# Machine-learning estimates for possibly hypothetical materials

Calculations on orthorhombic Au2Li [Pnma] with ML-DFT (r2SCAN) yield an interband ε_2 at 1 eV of 37.0.
Calculations on Al2In3Ga4 [P3] with ML-DFT (r2SCAN) yield an interband ε_2 at 1 eV of 97.